Learned estimates of DFT results for materials that may not exist (not simulated directly)

With ML-HSE, we obtain for CsLaNb2O7 (space group P4/mmm) an estimated band gap of 3.05 eV.

With ML-HSE, we obtain for monoclinic C9H14N2O2 (space group P21, #4) an estimated band gap of 5.32 eV.

With ML-HSE, we obtain for orthorhombic BaB2O4 (space group Pbcn, #60) an estimated band gap of 6.55 eV.

With ML-HSE, we obtain for orthorhombic Rb3BaLi3Pa3I2F18 (space group P212121, #19) an estimated band gap of 2.64 eV.

With ML-HSE, we obtain for Au2PbS3 (space group Pnnm) an estimated band gap of 1.19 eV.

Calculations on orthorhombic Li2MnF4 (space group Cmmm, #65) with ML-GW (G0W0 from r2SCAN) yield an estimated band gap of 7.05 eV.

With ML-HSE, we obtain for Cr2Rh3N (space group P63/mmc) an estimated band gap of 0.00 eV.

With ML-HSE, we obtain for triclinic Lu3Al2InFe4Bi6O24 (space group P-1, #2) an estimated band gap of 3.43 eV.

Calculations on GaAl2P3 (space group Cc) with ML-G0W0 with spin-orbit coupling yield an estimated band gap of 2.51 eV.

Calculations on Bi6Sn4Te5 (space group P-3m1) with ML-HSE yield an estimated band gap of 0.00 eV.

With ML-HSE, we obtain for trigonal BaMg2(PO4)2 (space group P-3, #147) an estimated band gap of 6.68 eV.

With ML-HSE, we obtain for cubic RaSIrO6 (space group P213, #198) an estimated band gap of 1.60 eV.

Calculations on cubic Ge3InTe4 (space group Pm-3m, #221) with ML-HSE yield an estimated band gap of 0.00 eV.

Calculations on monoclinic Mg2Mn3O8 (space group C2/m, #12) with ML-HSE yield an estimated band gap of 3.50 eV.

With ML-HSE, we obtain for monoclinic Tb4B2O9 (space group P21/c, #14) (remark: 4f levels left out) an estimated band gap of 6.34 eV.

With ML-HSE, we obtain for orthorhombic CuWVS4 (space group Imma, #74) an estimated band gap of 0.04 eV.